Q: What does ML-r2SCAN+rVV10 give for amorphous Zr-O (7 at.% O, balance Zr, ρ = 2.232 g/cm³) (remark: a learned potential made the glass)?
A: The formation energy is -0.24 eV/atom.

Task: estimate the ML-r2SCAN result for amorphous Zr<sub>3</sub>N (remark: a learned potential made the glass).
Answer: formation energy -0.78 eV/atom

Q: What does ML-r2SCAN+rVV10 give for amorphous Fe50Y27Ta23 oxide (remark: a learned potential made the glass)?
A: The formation energy is -2.90 eV/atom.

Q: What does ML-r2SCAN+rVV10 give for amorphous silicon yttrium lanthanum aluminum oxide (Y/(Si+Y+La+Al) = 0.13, La/(Si+Y+La+Al) = 0.12, Al/(Si+Y+La+Al) = 0.07) (remark: a learned potential made the glass)?
A: The formation energy is -3.21 eV/atom.

Q: What does ML-r2SCAN+rVV10 give for amorphous silicon titanium boron oxide (Ti/(Si+Ti+B) = 0.29, B/(Si+Ti+B) = 0.07) (remark: a learned potential made the glass)?
A: The formation energy is -3.01 eV/atom.

Task: estimate the ML-r2SCAN result for amorphous Fe-Co-N-B (30 at.% Co, 7 at.% N and 6 at.% B, balance Fe) (remark: a learned potential made the glass).
Answer: formation energy 0.05 eV/atom

Task: estimate the ML-r2SCAN+rVV10 result for amorphous silicon titanium boron oxide (Ti/(Si+Ti+B) = 0.28, B/(Si+Ti+B) = 0.22) (remark: a learned potential made the glass).
Answer: formation energy -2.94 eV/atom

Q: What does ML-r2SCAN+rVV10 give for amorphous Bi-Lu-O (cation ratio Bi:Lu = 57:43) (remark: a learned potential made the glass)?
A: The formation energy is -2.33 eV/atom.

Task: estimate the ML-r2SCAN+rVV10 result for amorphous Si57Ti38Ta5 oxide (remark: a learned potential made the glass).
Answer: formation energy -3.06 eV/atom

Task: estimate the ML-r2SCAN+rVV10 result for amorphous Zn33Ge33W25In9 oxide (remark: a learned potential made the glass).
Answer: formation energy -1.88 eV/atom

Q: What does ML-r2SCAN+rVV10 give for amorphous titanium tantalum oxide (Ti<sub>0.84</sub>Ta<sub>0.16</sub>O<sub>2.08</sub>) (remark: a learned potential made the glass)?
A: The formation energy is -3.25 eV/atom.

Q: What does ML-r2SCAN give for amorphous B-Sn-P (43 at.% Sn and 5 at.% P, balance B) (remark: a learned potential made the glass)?
A: The formation energy is 0.25 eV/atom.

Task: estimate the ML-r2SCAN+rVV10 result for amorphous Cu76Lu24 oxide (remark: a learned potential made the glass).
Answer: formation energy -1.83 eV/atom

Task: estimate the ML-r2SCAN+rVV10 result for amorphous Sb-Te-Si-Ag (32 at.% Te, 21 at.% Si and 9 at.% Ag, balance Sb) (remark: a learned potential made the glass).
Answer: formation energy 0.10 eV/atom

Q: What does ML-r2SCAN+rVV10 give for amorphous silicon boron calcium oxide (B/(Si+B+Ca) = 0.36, Ca/(Si+B+Ca) = 0.04) (remark: a learned potential made the glass)?
A: The formation energy is -2.85 eV/atom.

Task: estimate the ML-r2SCAN+rVV10 result for amorphous C-Ti-B (22 at.% Ti and 21 at.% B, balance C, ρ = 2.341 g/cm³) (remark: a learned potential made the glass).
Answer: formation energy 0.01 eV/atom